Estimated by a model fitted to DFT

| Crystal | Symmetry | System | Functional | Remark | Result |
|---|---|---|---|---|---|
| wurtzite BeO | - | (Na_i + Na_i) complex | ML-predicted HSE06 hybrid DFT | - | binding energy (positive if they attract) (Fermi level at the valence band's top) -0.71 eV |
| diamond-cubic C | #227 | C-vacancy-assisted migration of C-site Br, neutral | estimated r2SCAN meta-GGA | - | migration barrier 8.36 eV |
| HfSiO4 | #141 | (Ti_Hf + C_Hf) complex | ML-predicted HSE06 hybrid DFT | shallow levels aren't counted | transition level above valence band (+2/+1) 0.37 eV |
| quartz (SiO2) | #154 | (O_i + Mg_Si) complex | ML-predicted HSE06 hybrid DFT | - | binding energy (positive if they attract) (Mg_Si(0) + O_i(0) → Mg_Si–O_i(0)) 2.5 eV |
| 4H-SiC | - | (H_i + S_Si) complex | surrogate HSE06 hybrid DFT | - | binding energy (positive if they attract) (Fermi level at mid-gap) 1.31 eV |
| rhombohedral LaAlO3 | - | (Cu_i + Ge_La) complex | ML-predicted HSE06 hybrid DFT | - | binding energy (positive if they attract) (Ge_La(+1) + Cu_i(+3) → Ge_La–Cu_i(+4)) 0.62 eV |
| anatase (TiO2) | - | (F_i + In_Ti) complex | ML-predicted HSE06 hybrid DFT | - | binding energy (positive if they attract) (In_Ti(0) + F_i(0) → In_Ti–F_i(0)) 0.63 eV |
| polar orthorhombic HfO2 | #29 | O-vacancy-assisted migration of O-site Se, neutral | estimated HSE06 hybrid DFT | - | migration barrier 2.95 eV |
| HfZrO4 | #7 | (H_i + Mg_Hf) complex, an ordered alloy | ML-HSE06 hybrid DFT | - | binding energy (positive if they attract) (Mg_Hf(-2) + H_i(+1) → Mg_Hf–H_i(-1)) 0.85 eV |
| monoclinic Ga2O3 | - | (Na_i + Mg_Ga) complex | ML-predicted HSE06 hybrid DFT | - | binding energy (positive if they attract) (between neutral defects) 4.01 eV |
| GaP | - | (Be_i + Cu_Ga) complex | ML-HSE06 hybrid DFT | - | binding energy (positive if they attract) (Cu_Ga(-2) + Be_i(+2) → Cu_Ga–Be_i(0)) 2.32 eV |
| molybdenite (MoS2) | #194 | (K_i + Ta_Mo) complex | ML-HSE06 hybrid DFT | - | binding energy (positive if they attract) (Ta_Mo(-1) + K_i(+1) → Ta_Mo–K_i(0)) 0.39 eV |